Estimated by a model fitted to DFT

We ran ML-estimated HSE06 on the first-neighbour pair formed by a single N vacancy and the W-on-Ga substitution in wurtzite GaN (space group P63mc) and found that its pair binding energy (W_Ga(+2) + v_N(+1) → W_Ga–v_N(+3)) is -0.38 eV.

When a complex of one Fe atom in an interstitial position and Zr occupying one Hf site at nearest-neighbour separation in monoclinic HfO2 (space group P21/c) is calculated with estimated HSE06, the fixed-charge binding energy (q = +2) is 0.06 eV.

When the Hf_Sc-Sb_Sc complex in C-type Sc2O3 is calculated with ML-HSE06, the binding energy (positive if they attract) (between neutral defects) is 0.48 eV.

We ran surrogate HSE06 on the Cr interstitial paired with the Y-on-Ga substitution at nearest-neighbour distance in zinc-blende GaP and found that its binding energy (positive if they attract) (between neutral defects) is 0.26 eV.

We ran estimated HSE06 on O at an interstitial site and Na substituting for Zn side by side in InGaZnO4 (space group P2/m) (an ordered alloy) and found that its energy released by the reaction Na_Zn(-1) + O_i(0) → Na_Zn–O_i(-1) is 0.32 eV.

We ran ML-HSE06 on the complex formed by interstitial vanadium and substitutional P in Si (remark: shallow levels aren't counted) and found that its (0/+) charge transition level above the VBM is 0.82 eV.

When Ba on Si's site next to interstitial Be in zircon (ZrSiO4) is calculated with ML-estimated HSE06 (remark: shallow levels aren't counted), the ε(+3/+2) referenced to the valence band edge is 0.27 eV.

We ran ML-estimated HSE06 on the Al_Si substitutional defect as a nearest neighbour of the Ti_C substitutional defect in 4H-SiC and found that its neutral complex dissociation energy is 1.56 eV.